{"compound": "Li6Ir2O7", "space_group": "C2/m", "method": "ML-HSE06 hybrid DFT", "electronic permittivity": 5.9}
{"compound": "Sb2Pd5Te6Br2", "space_group": "P-3m1, no. 164", "method": "ML-r2SCAN+rVV10", "shear modulus [GPa]": 18}
{"compound": "ScIrCl6", "space_group": "C2, no. 5", "method": "ML-r2SCAN+rVV10", "hole mass [m_e]": 2.7}
{"compound": "Ag2InSbS4", "space_group": "P1, no. 1", "method": "ML-r2SCAN+rVV10", "bulk modulus [GPa]": 40}
{"compound": "Cd2SnSiP4", "space_group": "I-4, no. 82", "system": "Ti dopant on a Sn site", "method": "an ML model of the study of a defect (r2SCAN, against HSE06's band edges)", "remark": "further charges may be stable", "defect's formation energy in mid-gap, under the growth that favours it [eV]": 1.2}
{"compound": "Al(001) on Mo-ended SrMoO3(001) (cubic perovskite structure)", "method": "ML-r2SCAN+rVV10", "remark": "this method failed a lab check", "work of separation [J/m²]": 2.0}
{"compound": "amorphous Ta0.24Si0.15N0.1H0.51 (density 2.083 g/cm³)", "method": "ML-r2SCAN+rVV10", "remark": "a learned potential made the glass", "Young's modulus [GPa]": 116}
{"compound": "SiHg2S3", "space_group": "Cc", "system": "S on Hg's site", "method": "ML-r2SCAN with HSE06 band edges", "remark": "further charges may be stable", "transition level above valence band (0/-1) [eV]": 1.2}